Approximate values from a learned model for materials that may not exist (not calculations)

compound & symmetry & system & functional & remark & result \\
\hline
Sr2Ir4InGe3 & P422 & - & ML-r2SCAN & - & plasma energy 3.6 eV \\
TaRuSb (110)/BaSiN2 (010) interface, fit 2 & - & - & ML-r²SCAN+rVV10 with HSE06 band edges & - & valence band offset (TaRuSb relative to BaSiN2) 0.3 eV \\
non-crystalline yttrium-gold-phosphorus (64 at.% Y, 27 at.% Au and 9 at.% P) & - & - & ML-r2SCAN & a learned potential made the glass; the modulus is about 15% above a fully relaxed glass's & elastic modulus 55 GPa \\
W3MoC4 & P6_3/mmc & - & ML-r2SCAN & - & bulk modulus 367 GPa \\
Mo (111)/Sb2Te3 monolayer junction & - & - & ML-r²SCAN+rVV10 & - & unrelaxed separation energy per unit area 3.2 J/m² \\
AlSiS3 & R-3 & - & ML-HSE06 & - & predicted energy band gap 3.3 eV \\
Pd(111) on LiGaO2(010) (β-NaFeO2 structure) & - & - & ML-r²SCAN+rVV10 with HSE06 band edges & - & electron Schottky barrier 2.2 eV \\
Tb3Sm2Ho10Ge15Ru10 & Amm2 & - & ML-r2SCAN & - & ΔHf -0.9 eV per atom \\
Y2Ga3Cu2Pt & I-4m2 & - & ML-r2SCAN & - & predicted energy band gap 0.0 eV \\
amorphous Si85Sc15 oxide & - & - & an ML model of a learned potential & - & specific mass 2.3 g/cc \\
ReP3 & Pnma & (102) surface plane & ML-r2SCAN & - & ionization potential 5.0 eV \\
ZrScAl4Ag6 & R3 & - & ML-r2SCAN & - & plasma energy 3.2 eV \\
Pt2AgIn & P4/mmm & - & ML-r2SCAN & - & mean linear CTE at 300 K 13 10⁻⁶/K \\
LaNb5P4O24 & Pmm2 & - & ML-HSE06 & - & predicted energy band gap 3.8 eV \\
body-centered cubic Ta & - & dilute Ga impurity & ML-r2SCAN & - & solution energy E_sol (elemental solute reference) -0.4 eV \\
ZnS2O7 & P-1 & - & ML-r2SCAN & without LO-TO splitting & highest Γ-point phonon frequency 1348 cm-1 \\